Neural-network predictions for possibly hypothetical materials (not first-principles results)

ML-r2SCAN shifted to the HSE06 gap run on triclinic O₂₄P₆RhTa₃ (space group P1̄, triclinic) finished: Abbe value = 30.0
ML-r2SCAN shifted to the HSE06 gap run on KNb(VO4)2 (space group P-3) finished: Abbe value = 17.3
ML-r2SCAN+rVV10 shifted to the HSE06 gap run on monoclinic BrCdCsF₂ (space group P2₁/m, monoclinic) finished: Abbe value = 37.5
ML-r2SCAN shifted to the HSE06 gap run on monoclinic Al₂F₈Fr (space group C2/m, monoclinic) finished: Abbe value = 12.7
ML-r2SCAN shifted to the HSE06 gap run on rhombohedral O₁₂Re₂Sr₄Zn (space group R3m, rhombohedral) finished: Abbe value = 13.8
ML-r2SCAN+U shifted to the HSE06 gap run on Ba4TiSn3O12 (space group P4/n) finished: Abbe value = 29.3
ML-r2SCAN shifted to the HSE06 gap run on MgCrO(SbO4) (space group P212121) finished: Abbe value = 33.0
ML-r2SCAN shifted to the HSE06 gap+SOC run on monoclinic Cl₆Cs₂InRb (space group P2₁/c, monoclinic) finished: Abbe value = 40.6
ML-r2SCAN shifted to the HSE06 gap run on triclinic Ge₃Na₄O₁₈Si₃Zn₄ (space group P1̄, triclinic) finished: Abbe value = 54.1
ML-r2SCAN+U shifted to the HSE06 gap run on rhombohedral Ca₃F₁₈Na₆Y₂ (space group R3̄, rhombohedral) finished: Abbe value = 99
ML-r2SCAN shifted to the HSE06 gap run on triclinic Ga₆Mg₄N₁₂Ra₃Zn₂ (space group P1̄, triclinic) finished: Abbe value = 15.7
ML-r2SCAN shifted to the HSE06 gap run on monoclinic O₉RuSe₃ (space group Cc, monoclinic) finished: Abbe value = 11.8
ML-r2SCAN shifted to the HSE06 gap run on AgInSeS (space group I212121) finished: Abbe value = 8.8
ML-r2SCAN shifted to the HSE06 gap run on orthorhombic C₃Na₃O₉Y (space group Ama2, orthorhombic) finished: Abbe value = 64
ML-r2SCAN shifted to the HSE06 gap run on LiAlAs2O7 (space group C2) finished: Abbe value = 56.4
ML-r2SCAN shifted to the HSE06 gap run on PbBiZrNbO7 (space group P41) finished: Abbe value = 20.6
ML-r2SCAN+U shifted to the HSE06 gap run on monoclinic Ba₂CaF₆O (space group Cc, monoclinic) finished: Abbe value = 64
ML-r2SCAN shifted to the HSE06 gap run on RaAlF5 (space group P212121) finished: Abbe value = 113
ML-r2SCAN+rVV10 shifted to the HSE06 gap run on triclinic H₁₄N₄OS₉ (space group P1̄, triclinic) finished: Abbe value = 16.6
ML-r2SCAN shifted to the HSE06 gap run on BiSnAsO6 (space group P-31c) finished: Abbe value = 23.0
ML-r2SCAN+rVV10 shifted to the HSE06 gap run on triclinic C₁₁H₁₅Cl₃O₃S (space group P1̄, triclinic) finished: Abbe value = 39.6
ML-r2SCAN shifted to the HSE06 gap run on SMnO3 (space group P2/c) finished: Abbe value = 45.4
ML-r2SCAN shifted to the HSE06 gap run on Cs2ZrS3O12 (space group C2/c) finished: Abbe value = 54.6
ML-r2SCAN shifted to the HSE06 gap run on monoclinic O₂₀Pt₂Rb₄Si₇ (space group P2₁, monoclinic) finished: Abbe value = 40.1
ML-r2SCAN+rVV10 shifted to the HSE06 gap run on monoclinic BrCo₁₀H₉Mo₂O₁₁Zr₃ (space group P2₁, monoclinic) finished: Abbe value = 9.2
ML-r2SCAN+U shifted to the HSE06 gap run on monoclinic O₁₂TcV₄ (space group C2, monoclinic) finished: Abbe value = 9.2
ML-r2SCAN+U shifted to the HSE06 gap run on hexagonal F₆MnTl₂ (space group P6₃mc, hexagonal) finished: Abbe value = 21.3
ML-r2SCAN+rVV10 shifted to the HSE06 gap run on Se10H10AgBF4Gd4S (space group P21212) finished: Abbe value = 13.3
ML-r2SCAN+rVV10 shifted to the HSE06 gap run on monoclinic C₁₂H₈Cl₂N₄Ni (space group P2₁/c, monoclinic) finished: Abbe value = 22.9
ML-r2SCAN shifted to the HSE06 gap run on rhombohedral AsBiO₇Sc₂ (space group R3, rhombohedral) finished: Abbe value = 26.2
ML-r2SCAN shifted to the HSE06 gap run on orthorhombic O₄SSiSm₂ (space group Pbcm, orthorhombic) finished: Abbe value = 25.9
ML-r2SCAN+rVV10 shifted to the HSE06 gap run on monoclinic AuF₂HK₄ (space group P2/m, monoclinic) finished: Abbe value = 11.2